Estimated by a model fitted to DFT

According to surrogate r2SCAN+rVV10, the V-terminated trivanadium silicide (111) (A15 type)–iridium(111) interface (remark: this method has passed no lab check, and failed one on pairs that react) has a work of separation of 5.44 J/m².
At the surrogate r2SCAN+rVV10 level, the TiO2-terminated strontium titanate (001) (cubic perovskite type)–gallium(010) interface (remark: this method failed a lab check: a work of adhesion's change between two substrates) shows a work of separation of 0.78 J/m².
According to surrogate r2SCAN+rVV10, Fm-3m NaBr(100) on Fd-3m ZnCr2O4(100) has a work of separation of 0.84 J/m².
At the surrogate r2SCAN+rVV10 level, lanthanum monoselenide (100) (Fm3̄m) on a dysprosium dihydride (111) (Fm3̄m) substrate shows a work of separation of 1.01 J/m².
At the surrogate r2SCAN+rVV10 level, TbHg(100) (Pm3̄m) on an indium phosphide (100) (F4̄3m) substrate (remark: this method failed a lab check: work of separation) shows a work of separation of 3 J/m².
At the surrogate r2SCAN+rVV10 level, iron(111) (Im3̄m) on a LaRh₂(111) (Fd3̄m) substrate shows a work of separation of 2.77 J/m².
At the surrogate r2SCAN+rVV10 level, niobium phosphide (103) (I4₁md) on a TaRu(111) (P4/mmm) substrate shows a work of separation of 3.86 J/m².
At the surrogate r2SCAN+rVV10 level, sodium(111) (Im3̄m) on a PaIr₃(110) (Pm3̄m) substrate shows a work of separation of 2.14 J/m².
At the surrogate r2SCAN+rVV10 level, the germanium dioxide (110) (rutile structure)–lithium(110) interface (remark: this method failed a lab check: a work of adhesion's change between two substrates) shows a work of separation of 2.36 J/m².
According to surrogate r2SCAN+rVV10, Ti₃AlN(110) (Pm3̄m) on a nickel monoaluminide (110) (Pm3̄m) substrate has a work of separation of 3.89 J/m².
According to surrogate r2SCAN+rVV10, Mg₂NF(101) (I4₁/amd) on a beryllium sulfide (110) (F4̄3m) substrate has a work of separation of 0.67 J/m².
At the surrogate r2SCAN+rVV10 level, Fm-3m ZrO2(110) on P42/mmc PtS(101) shows a work of separation of 0.74 J/m².
At the surrogate r2SCAN+rVV10 level, nickel monoaluminide (111) (Pm3̄m) on an actinium dihydride (111) (Fm3̄m) substrate shows a work of separation of 2.88 J/m².
At the surrogate r2SCAN+rVV10 level, ThRh₃(110) (Pm3̄m) on a Sc₄C₃(110) (I4̄3d) substrate (remark: this method failed a lab check: work of separation) shows a work of separation of 3.89 J/m².
At the surrogate r2SCAN+rVV10 level, Pa-3 PdAs2(110) on I41/amd Sn(101) shows a work of separation of 1.51 J/m².
According to surrogate r2SCAN+rVV10, I4/m Ti4O5(101) on I4/mcm Ta2Ni(211) has a work of separation of 4.23 J/m².